crystal & method & Φ$_{Bn}$ [eV] \\
\hline
La (001)/Ga$_{2}$O$_{3}$ (100) (β-gallia type) stack & ML-r2SCAN+rVV10 with HSE06 band edges & -0.06 \\
Ti(0001) on Ta2O5(100) (B-type pentoxide structure) & ML-r2SCAN+rVV10 with HSE06 band edges & 0.77 \\